A fitted model's guesses for possibly hypothetical materials (not simulated directly)

BeZnSi2P4 in I-4, Li on Zn's site by ML-HSE06 (remark: further charges may be stable) -> (-/0) charge transition level above the VBM 0.05 eV
LiAc4CuO8 in #65, (130) slab, from the bulk band edges by ML-HSE06 -> IP 5.62 eV
TiN(001) on SnO2-ended BaSnO3(001) (cubic perovskite structure) by ML-r2SCAN+rVV10 (remark: this method failed a lab check) -> separation work 2.03 J/m^2
Sc3Bi2Se in #70 by ML-HSE06 -> predicted E_gap 0.00 eV